Compound  Symmetry  Case  Functional  Remark  Result
K3Na6Ag3Po2Te4  R3  -  ML-r²SCAN+rVV10  -  G 12.4 GPa
amorphous Y48Sc46Ta6 oxide  -  -  ML-r²SCAN+rVV10  a learned potential made the glass  modulus of elasticity 124 GPa
NbB/CdZnTe2(110)  -  -  ML-DFT-r2SCAN  -  interface energy E_int 1.72 J/m²
CaZrO3/Ca0.5Pb0.5Hf0.5Ge0.5O3 on SrTiO3(001)  -  -  an ML model of a dielectric-dependent hybrid + SOC  this method failed a lab check  conduction-band offset (Ca0.5Pb0.5Hf0.5Ge0.5O3 minus CaZrO3) -0.35 eV
Li2Al8PdRh  P-3m1  -  ML-r²SCAN+rVV10  -  K0 93 GPa
Rb2BeSiTe2Se2  C2/c  -  ML-r²SCAN+rVV10  -  G 8.9 GPa
W(110) deposited on Cu2O(111)  -  -  ML-r²SCAN+rVV10 with HSE06 band edges  -  Schottky barrier Φn 1.02 eV
wakefieldite (yttrium orthovanadate)  -  neutral O vacancy, O-rich  ML-r²SCAN+U  -  formation enthalpy 5.75 eV